1. TlH₃F₆ (space group R3m): ML-r2SCAN meta-GGA Eg (r2SCAN, no SOC) 3.59 eV
2. Rb3Ba3Sb2As (space group P-62m): ML-r2SCAN meta-GGA Eg (r2SCAN, no SOC) 0.98 eV